Surrogate-model predictions (not calculations)

Calculations on the (001) surface of Tl3SbO4 (P4122) (from the bulk band edges) with ML-hybrid DFT (HSE06) yield an electron affinity of 2.68 eV.

Calculations on the (11-1) surface plane of ScMn2O4 (C2/c) (from the bulk band edges) with ML-DFT (r2SCAN) yield an electron affinity of 3.60 eV.

Calculations on the (110) surface of LiSb4IrO8 (Cmmm) (from the bulk band edges) with ML-r2SCAN+U yield an electron affinity of 3.16 eV.

With ML-hybrid DFT (HSE06), we obtain for the (11-20) surface plane of Bi2NiZrO6 (R3) (from the bulk band edges) an electron affinity of 2.58 eV.

With ML-r2SCAN+rVV10, we obtain for the (101) surface plane of ZnC12N2H10I2 (P-1) (from the bulk band edges) an electron affinity of 3.80 eV.

Calculations on the (001) surface plane of Gd2GeO5 (Pnma) (from the bulk band edges) with ML-DFT (r2SCAN) yield an electron affinity of 1.59 eV.

Calculations on the (011) surface of Sr2SnTe4 (P21/m) (from the bulk band edges) with ML-DFT (r2SCAN) yield an electron affinity of 3.69 eV.

Calculations on the (111) surface plane of Cs2NaTlF6 (Fm-3m) (from the bulk band edges) with ML-DFT (r2SCAN) yield an electron affinity of 2.45 eV.

Calculations on the (001) surface of Na2SeO4 (Fddd) (from the bulk band edges) with ML-DFT (r2SCAN) yield an electron affinity of 3.30 eV.

With ML-hybrid DFT (HSE06), we obtain for the (101) surface of Ga4GeSb2Te (I-42m) (from the bulk band edges) an electron affinity of 3.97 eV.

With ML-r2SCAN+rVV10, we obtain for the (100) surface plane of SiSeS (P2_1/c) (from the bulk band edges) an electron affinity of 3.31 eV.

Calculations on the (001) surface plane of Sr2CuMnO3S (P4/nmm) (from the bulk band edges) with ML-DFT (r2SCAN) yield an electron affinity of 2.53 eV.

Calculations on the (111) surface of Cu3CdO4 (Pm-3n) (from the bulk band edges) with ML-hybrid DFT (HSE06) yield an electron affinity of 4.21 eV.

With ML-hybrid DFT (HSE06), we obtain for the (011) surface plane of LiNpSbS4 (Imma) (from the bulk band edges) an electron affinity of 3.90 eV.

Calculations on the (010) surface of SbInO4 (P2/c) (from the bulk band edges) with ML-DFT (r2SCAN) yield an electron affinity of 5.82 eV.

Calculations on the (110) surface plane of In2SbP (I-42d) (from the bulk band edges) with ML-hybrid DFT (HSE06) yield an electron affinity of 4.35 eV.